Values estimated by a neural network for known or invented materials (not first-principles results).

Calculations on Hf3ZrCrB3 (Pm) with ML-r²SCAN yield a formation energy per atom of -0.55 eV atom⁻¹.
Calculations on La2Pd3Ge (R-3m) with ML-r²SCAN yield a formation energy per atom of -0.83 eV atom⁻¹.